Estimates from a network trained on simulations for materials that may not exist (not calculations)

the olivine Yb2ZnS4 (001) surface (from the bulk band edges) was studied in ML-HSE06, where its IP equals 6.76 eV.
Sr6K23Ge [#225] was studied in ML-r2SCAN, where its estimated VBM–CBM gap equals 0.00 eV.
Within ML-r2SCAN+rVV10, Na2AlSbSe4 [P2/m] is found to have a mh* of 0.52 mₑ.
Mg2Ta3Sn [#123] was studied in ML-r2SCAN, where its estimated VBM–CBM gap equals 0.00 eV.